Formula  Space group  Case  Theory  Remark  Result
bilayer NiCl2O8  -  -  ML-r2SCAN+rVV10  this method failed a lab check  work of separation 0.19 J/m²
non-crystalline 29.9Sc₂O₃–45.5SrO–24.7SiO₂ (mol%)  -  -  an ML model of a learned potential  -  density 3.8 g/cm³
orthorhombic Be₂GeO₄  Pnma, #62  (210) slab  ML-r2SCAN  -  ionization potential 7.7 eV
non-crystalline C₈₅Fe₁₅ (density 2.599 g/cm³)  -  -  ML-r2SCAN+rVV10  a learned potential made the glass  Young's modulus 360 GPa
tetragonal ZnMnInO₄  P4₁22, #91  -  ML-r2SCAN+U  without LO-TO splitting  highest zone-center phonon frequency 646 cm⁻¹
orthorhombic BaSrMnSe₃  Pnma, #62  (011) slab  ML-r2SCAN+rVV10  -  surface energy 0.7 J/m²
trigonal SrCrClO₆  P312, #149  -  ML-r2SCAN  -  estimated band gap 1.1 eV
CoSi₂/AlGaSb₂(110) interface  -  -  ML-r2SCAN  -  interface energy 1.3 J/m²
Pb2VSbO6  Fm-3m  (100) surface, from the bulk band edges  ML-r2SCAN  -  ionization potential 4.5 eV
tetragonal LiSrAgSnS₄  P-42₁m, #113  -  ML-HSE06  -  estimated band gap 2.2 eV
monoclinic Ti₂₀Si₁₂N  P2/m, #10  -  ML-r2SCAN  -  bulk modulus 157 GPa
trigonal LaNdP₂  P-31m, #162  -  ML-r2SCAN  -  formation energy -1.8 eV per atom
trigonal BaLaCu₂Ge₂  P-3m1, #164  -  ML-r2SCAN  -  shear modulus 34 GPa
amorphous silicon tantalum germanium oxynitride (Ta/(Si+Ta+Ge) = 0.38, Ge/(Si+Ta+Ge) = 0.06, N/(N+O) = 0.17)  -  -  ML-r2SCAN with HSE06's shift  a learned potential made the glass; this method failed a lab check  estimated Tauc gap 4.1 eV
Cs8Al3Cu3Hg9As4O25  P-4  -  ML-r2SCAN  -  bulk modulus 27 GPa
PrTaGa4O10  C2221  -  ML-HSE06 with spin-orbit coupling where it matters, over all directions  -  mean electron effective mass 0.5 electron masses
monoclinic TlCe(HfO₃)₂  C2/c, #15  -  ML-r2SCAN+U  -  mean electron effective mass 1.3 electron masses
Ba3Ag2  I4/mmm  -  ML-r2SCAN+rVV10  -  shear modulus 10 GPa
Rb2LiSeNb2O6  Cmcm  -  ML-r2SCAN  -  mean lattice thermal conductivity with one isotope of each element at 300 K by the Boltzmann equation in r2SCAN 2.7 W/(m K)
film of Ni₃C(01-12) [R-3c] on PdF₄(110) [Fdd2]  -  -  ML-r2SCAN+rVV10 with HSE06 band edges  this method failed a lab check  electron barrier 0.9 eV
In₀.₇₅Al₀.₂₅P/In₀.₀₆₂₅Al₀.₈₇₅Ga₀.₀₆₂₅As interface, coherently strained to (001)-oriented GaAs  -  -  ML-HSE06 with spin–orbit coupling  this method failed a lab check  electron barrier from the first layer into the second 0.0 eV
tetragonal DyPS₄  I4₁/acd, #142  F replacing S  ML-r2SCAN with HSE06 band edges  further charges may be stable; 4f levels left out  transition level above valence band (0/-1) 1.8 eV
orthorhombic BaIrBi₃  Pmn2₁, #31  (230) slab  an ML model of the study of adsorption in HSE06+D4 (starting from r2SCAN's structures)  -  adsorption energy of CO by HSE06+D4 -1.9 eV
Tl(10-10)/1L BiOBr junction  -  -  ML-r2SCAN+rVV10 with HSE06 band edges  this method failed a lab check  electron barrier -0.5 eV
Ca₀.₅Pb₀.₅TiO₃/YSc₀.₅Lu₀.₅O₃ interface, coherently strained to (001)-oriented SrTiO₃  -  -  an ML model of a dielectric-dependent hybrid with spin–orbit coupling  this method failed a lab check  hole barrier from the first layer into the second 1.0 eV
RhSb/AlGaAs₂(001) interface  -  -  ML-r2SCAN  -  interface energy 0.9 J/m²
CdMgS2  I-42d  (103) surface, from the bulk band edges  ML-HSE06  -  ionization potential 7.0 eV
amorphous SiO₂/HfO₂ stack with an oxide layer whose cations are 75% tantalum and 25% vanadium  -  -  ML-r2SCAN  a learned potential made the glass; this method failed a lab check; the HfO2 is largely crystalline  threshold shift -0.29 V
tetragonal Nb₅Cu₄In  P4/mmm, #123  -  ML-r2SCAN  -  formation energy 0.0 eV per atom
Y4GeS3  I4/mmm  (211) surface  ML-r2SCAN+rVV10  -  work function 2.7 eV
orthorhombic TaCo₃  Pmmn, #59  (001) slab  ML-r2SCAN  -  surface energy 2.5 J/m²
Cu₃Au(111)/1L ZrNCl junction  -  -  ML-r2SCAN+rVV10  -  unrelaxed work of separation 0.3 J/m²